Surrogate-model predictions

| Crystal | Method | Remark | Work of separation [J/m²] |
|---|---|---|---|
| Mo$_2$B(101) on an InTe(100) substrate | ML-estimated r2SCAN+rVV10 | - | 2.13 |
| Sb(0001) deposited on Y-terminated aluminium diboride-structured YB$_2$(0001) | ML-estimated r2SCAN+rVV10 | this method has passed no lab check, and failed one on pairs that react | 1.47 |
| cubic Mg₂Sn (110) deposited on cubic Rb₂PtCl₆ (100) | ML-estimated r2SCAN+rVV10 | - | 0.62 |
| I4/mcm CoSn2(100) on C2/c LaNbO4(110) | ML-estimated r2SCAN+rVV10 | this method failed a lab check: work of separation | 0.67 |
| ZnPtF$_6$(01$\bar{1}$2) on a NaScO$_2$(0001) substrate | ML-estimated r2SCAN+rVV10 | - | 1.01 |
| Ca$_4$Sb$_2$O(001) on a CuCrO$_2$(1$\bar{1}$02) substrate | ML-estimated r2SCAN+rVV10 | - | 0.94 |
| Ca(001) deposited on TiSi$_2$(010) (C49 type) | ML-estimated r2SCAN+rVV10 | this method has passed no lab check, and failed one on pairs that react | 2.08 |
| AuZn(110) on a MoP(10$\bar{1}$1) substrate | ML-estimated r2SCAN+rVV10 | - | 2.69 |
| P63/mmc TaS2(0001) on R3c Ag3AsS3(11-20) | ML-estimated r2SCAN+rVV10 | this method failed a lab check: work of separation | 0.42 |
| Ti$_2$AlC(0001) on a RuAl$_2$(001) substrate | ML-estimated r2SCAN+rVV10 | this method failed a lab check: work of separation | 4.28 |
| VB(010) on a ScSb(100) substrate | ML-estimated r2SCAN+rVV10 | - | 3.65 |
| NiTe$_2$(0001) on a body-centered cubic W(111) substrate | ML-estimated r2SCAN+rVV10 | - | 2.5 |
| Fd-3m LuRh2(110) on Pm-3m SrMg(110) | ML-estimated r2SCAN+rVV10 | - | 2.69 |
| ScAlN$_2$(010) [wurtzite (10-10)] on a HfO$_2$(001) (Pbca) substrate | ML-estimated r2SCAN+rVV10 | - | 2.35 |
| Fm-3m Pt(100) on P4/nmm PrOCl(001) | ML-estimated r2SCAN+rVV10 | this method failed a lab check: work of separation | 0.89 |
| AcOCl(001) on a CaBr$_2$(010) substrate | ML-estimated r2SCAN+rVV10 | - | 0.5 |
| CoAl(110) deposited on C(0001) (graphite type) | ML-estimated r2SCAN+rVV10 | this method failed its lab check | 0.31 |
| Sr$_2$Nb$_5$O$_9$(001) on a PtGeSe(010) substrate | ML-estimated r2SCAN+rVV10 | this method failed a lab check: work of separation | 1.54 |
| P63/mmc Zr2InN(0001) on Fm-3m Ir(100) | ML-estimated r2SCAN+rVV10 | - | 6.72 |
| Ag$_2$F(01$\bar{1}$1) on a RbLaO$_2$(0001) substrate | ML-estimated r2SCAN+rVV10 | this method failed a lab check: work of separation | 0.53 |
| P6/mmm AlB2(0001) on Fm-3m NaCl(100) | ML-estimated r2SCAN+rVV10 | this method failed a lab check: work of separation | 0.31 |
| Ti(10$\bar{1}$1) on a HfMo$_2$(110) substrate | ML-estimated r2SCAN+rVV10 | - | 4.63 |
| In(101) on a RuSb$_2$(010) substrate | ML-estimated r2SCAN+rVV10 | this method failed a lab check: work of separation | 1.29 |
| rock-salt NbN(100) on a HoTl(110) substrate | ML-estimated r2SCAN+rVV10 | - | 2.03 |